Task: estimate the ML-r2SCAN result for Ga3Rh5O12 (P1) (temperature: 300).
Answer: κL (avg., isotopically pure, 300 K, r2SCAN-BTE) 20.6 W m-1 K-1